# ML estimates for materials that may not exist

We ran ML-r2SCAN+rVV10 on silicon bismuth oxynitride glass (Si0.67Bi0.33O1.357N0.318) (remark: a learned potential made the glass) and found that its modulus of elasticity is 75 GPa.